Estimates from a network trained on simulations for materials that may not exist (not calculations).

* Ta2Co/BP (001) interface: ML-r2SCAN with HSE06 band edges (remark: this method failed a lab check) electron barrier 1.12 eV